Surrogate-model predictions

[ML-estimated DFT-HSE06] monoclinic HfO2 in P21/c, Y on Hf's site next to interstitial Li (remark: shallow levels aren't counted): (−/2−) CTL above the VBM = 5.6 eV
[ML-estimated DFT-HSE06] beta-gallia, C_O-Vac_Ga pair (remark: shallow levels aren't counted): (4+/3+) CTL above the VBM = 1.6 eV
[estimated DFT-HSE06] theta-Al2O3 in C2/m, C on O's site next to interstitial Ni (remark: shallow levels aren't counted): (0/−) CTL above the VBM = 4.4 eV
[surrogate DFT-HSE06] GaN (gallium(III) nitride), Na_Ga-Fe_i pair (remark: shallow levels aren't counted): (0/−) CTL above the VBM = 1.91 eV
[ML-predicted DFT-HSE06] 4H-carborundum, O_C-Fe_i pair (remark: shallow levels aren't counted): (2+/+) CTL above the VBM = 1.58 eV